Crystal	Space group	Case	Method	Remark	Result
monoclinic magnesium metaphosphate (MgP₂O₆)	C2/m, no. 12	Mg vacancy (Va_{Mg}) diffusion, ion charge: 2, path: the easiest	ML-r2SCAN on a learned potential's paths	-	E_mig 1.53 eV
a-La₂O₃–ZnO–TeO₂–Bi₂O₃ (24.2 mol% La₂O₃, 39.2 mol% ZnO, 30.1 mol% TeO₂, 6.5 mol% Bi₂O₃)	-	-	ML-r2SCAN	a learned potential made the glass	static k value 19.0
Hf₄CuSi₄/AlSb(110)	-	-	ML-r2SCAN	-	specific interfacial energy 1.04 J/m^2
LaTaO₄(001) on LaTaO₄(100)	-	-	ML-r2SCAN+rVV10 with HSE06 band edges	-	barrier height for holes going from the film to the substrate 0.32 eV
a-Ge₁₃Te₈₇ (at.%)	-	-	an ML model of a learned potential	-	mass per unit volume 5.55 g/cm^3
monoclinic LiCON	Pc, no. 7	-	ML-r2SCAN	-	r2SCAN electronic dielectric constant 2.38
tetragonal Ca₂PtGe₂	P4/mbm, no. 127	(Pt_Ca + Ca_Pt) defect complex, charge: 0	ML-r2SCAN	-	E_f (close antisite pair) 3.10 eV
tetragonal Mg₂BeSe₃	I-4m2, no. 119	-	ML-r2SCAN	-	r2SCAN electronic dielectric constant 4.68
trigonal Si₄Rh₂C₂O	P-3m1, no. 164	(Si_C + C_Si) defect complex, charge: 0	ML-r2SCAN	-	E_f (close antisite pair) 4.01 eV
monoclinic Zn₂Si₂SbAs₃	C2, no. 5	Pt dopant on a Zn site (PtZn)	an ML model of the study of a defect (r2SCAN, against HSE06's band edges)	further charges may be stable	ΔEf of the defect at midgap under optimal growth conditions for its formation 2.43 eV
TaPtTe3	R-3m	-	ML-r2SCAN	-	average linear thermal expansion coefficient at 300 K 13.2 10⁻⁶/K
triclinic Sc₃Ti₃Sn₂N	P1, no. 1	-	ML-r2SCAN	-	plasma frequency ωp 1.35 eV
rhombohedral PbSn₂Te₄	R-3m, no. 166	(11-20) surface plane	an ML model of the study of adsorption in HSE06 (starting from r2SCAN's structures)	-	carbon adsorption energy calculated with the HSE06 hybrid functional 4.57 eV
Ti2CoV2	Cmmm	-	ML-r2SCAN	-	plasma frequency ωp 3.73 eV
orthorhombic Y₃Ge₇	Cmmm, no. 65	(001) surface plane	ML-r2SCAN	-	surface energy per unit area 0.85 J/m^2
monoclinic Rh₇Pt₃	C2/m, no. 12	(100) surface plane	ML-r2SCAN	-	work function Φ 5.00 eV